Estimates, from a fitted model

# ML-estimated average atomic volume [Å³ per atom]; ML-estimated highest phonon frequency [cm⁻¹]; ML-estimated thermal conductivity [W/(m K)]; ML-estimated Debye θ [K]; ML-estimated heat of formation [eV/atom]
Na3CdC2BrO6: 14.12 1577 1.2 313 -1.77
K2NaBe2F7: 13.66 850 1.8 365 -3.38
BaCaCuIBr: 32.6 203 1.8 163 -1.38
KLi2TaWS6: 21.0 485 1.6 231 -1.22
LaNiCd (space group Pnma): 22.3 185 13 210 -0.32
MnMg2SiH2O6: 9.94 2016 2.8 583 -2.50
CdCu (space group P4/mmm): 15.70 165 160 233 -0.04
Ba2DyC2Cl3O6: 17.68 1469 1.3 272 -2.64